Estimates only: a machine-learned model predicted what each named method would give, and no value below is a calculation or measurement. Some random noise has been added.

Our ML-estimated r2SCAN estimate of the best-site segregation energy (interface minus semiconductor interior) for a single gallium atom replacing Ge at the interface of Ru on Ge(111) (remark: an idealized interface) is -0.5 eV.
For the energy of segregation (dopant at the optimal interface site minus dopant in the semiconductor) of gallium substituting for Si at the interface of Na on Si(110) (remark: an idealized interface), ML-estimated r2SCAN yields -1.0 eV.
For the interfacial dopant segregation energy of tantalum at an interstitial site at the SiGe(110) face beneath a layer of Nb (remark: an idealized interface), ML-estimated r2SCAN yields -3.11 eV.
Within the ML-estimated HSE06 approximation, the pair binding energy (neutral defects, isolated defects minus complex) for interstitial Au paired with substitutional N on the Si site in zincblende Si0.5Ge0.5 (ordered alloy phase) takes the value about 1.4 eV.
Property: complex binding energy for neutral pair from neutral constituents (> 0 is attractive); system: a complex of a Fe interstitial defect and a substitutional N dopant (Fe_{i}–N_{Ge}) in diamond-cubic Ge; ML-estimated HSE06 value: 2.8 eV.
As for a vacancy of Ga next to interstitial Hf in zinc-blende GaAs (F-43m), the E_b (energy released on pairing) for neutral pair from neutral constituents with ML-estimated HSE06 comes out at 4.4 eV.
At the ML-estimated r2SCAN level, the segregation energy (minimum dopant energy over interface sites minus its energy within the semiconductor) for the Ni3Ge (Cu3Au type)/Si(110) interface with an extra copper atom between lattice sites (remark: an idealized interface) is -1.9 eV.
Using ML-estimated HSE06, we find that the interstitial binding energy (relative to the existing neutral cluster and a distant neutral interstitial, positive if bound) for the vacancy-dopant cluster Mg3V in Si-I after capturing the C_i defect is 2.7 eV.
At the ML-estimated HSE06 level, the complex binding energy (energy released on pairing) for neutral pair from neutral constituents for Bi replacing S paired with As replacing W in 2H-tungsten disulphide (P6₃/mmc) is 0.7 eV.
For interstitial vanadium located at the Si(100)/BaGe6 (relaxed from COD 4341768) boundary (remark: an idealized interface), ML-estimated r2SCAN gives the dopant segregation energy as about -1.3 eV.
ML-estimated r2SCAN segregation energy (minimum dopant energy over interface sites minus its energy within the semiconductor) for the Mn_i defect at the PdIn (CsCl type)/Ge(100) interface (remark: an idealized interface): -1.88 eV.
For a complex of a Ni interstitial defect and Ta replacing Si in zinc-blende SiGe (long-range-ordered alloy), ML-estimated HSE06 gives the association energy (isolated defects minus complex) for neutral defects as about 0.9 eV.
In ML-estimated r2SCAN, the solute segregation energy (energy with the dopant at its preferred interface site less that with it in the semiconductor) associated with a substitutional nitrogen atom at an interface site in the TiSi/Ge(111) stack (remark: an idealized interface) is -4.1 eV.
In the case of antimony substituting for Si at the buried interface of Ta2Si-covered SiGe(100) (remark: an idealized interface), the segregation energy per dopant atom from ML-estimated r2SCAN is -0.7 eV.
For a system consisting of sulfur on a host lattice site at the Ge(100) face beneath a layer of Eu (bcc) (remark: an idealized interface), the ML-estimated r2SCAN solute segregation energy (energy with the dopant at its preferred interface site less that with it in the semiconductor) is -5.42 eV.
What does ML-estimated HSE06 give for the complex binding energy (energy released on pairing) for neutral pair from neutral constituents of a substitutional Re impurity at the Si site neighboring a Ge monovacancy (Re_Si–V_Ge) in zinc-blende SiGe (ordered alloy structure)? 2.4 eV.
Turning to a cluster of three Se substituted next to a vacancy in diamond cubic silicon (Fd-3m, no. 227) with one silver atom in an interstitial position attached, the ML-estimated HSE06 attachment energy (one extra neutral interstitial joining a neutral cluster, positive if bound) amounts to 2.89 eV.
